Calculated results with some random noise added

Within approximate HSE06, a single Nb atom replacing Hf and the Si-on-Hf substitution side by side in monoclinic HfO2 (space group P21/c) is found to have a E_C − ε(+1/0) of 1.86 eV.